Approximate values from a learned model for known or invented materials (not simulated directly)

Within ML-r2SCAN, tetragonal BaNb4O6 [P4/mmm] is found to have a predicted E_gap of 0.00 eV.
monoclinic Cs6Tc2H3C2N7 [C2/m] was studied in ML-r2SCAN, where its predicted E_gap equals 1.99 eV.